# ML estimates for possibly hypothetical materials (not simulated directly)

When Al9Ga5Sn12Ge8 in P-4m2 is calculated with ML-DFT-r2SCAN (remark: probably metallic, and in good metals electrons carry most of the heat), the minimum lattice thermal conductivity κ_min is 0.619 W/m·K.
We ran ML-DFT-r2SCAN on monoclinic Ag2Mo2O11C2 in C2/c, no. 15 and found that its P-wave velocity VP is 4.06 km s⁻¹.
When Rh(111) on Ca-terminated CaZrO3(010) is calculated with ML-r2SCAN+rVV10 (remark: this method failed a lab check), the W_adh (upper limit 2 × metal surface energy) is 1.32 J/m2.
When orthorhombic Zn2CuSr3 in Pnma, no. 62 is calculated with ML-DFT-r2SCAN, the Drude plasma energy (maximum over directions) is 3.06 eV.